Surrogate-model predictions

| compound | symmetry | system | functional | remark | result |
|---|---|---|---|---|---|
| ordered Hf₀.₅Zr₀.₅O₂ | Pc | Fe_{Zr}–Li_{Zr} pair, an ordered alloy | estimated HSE06 hybrid DFT | shallow levels aren't counted | transition level above valence band (-4/-5) 3.73 eV |
| 4H-SiC | P63mc | P on Si's site next to Re on Si's site | ML-HSE06 hybrid DFT | shallow levels aren't counted | transition level above valence band (+3/+2) 0.34 eV |
| baddeleyite (ZrO₂) | - | As_{O}–Naᵢ pair | surrogate HSE06 hybrid DFT | shallow levels aren't counted | transition level above valence band (+4/+2) 2.02 eV |
| zinc-blende GaP | F4̄3m | S_{P}–V_{P} pair | surrogate HSE06 hybrid DFT | shallow levels aren't counted | transition level above valence band (+2/0) 0.78 eV |